compound, functional, remark, work of separation W_sep without relaxation [J/m^2]
"crystalline Zr3IrC4 in contact with a-ZrO2, with 7 O/nm² at the interface", ML-r²SCAN, a learned potential made the glass, 2.86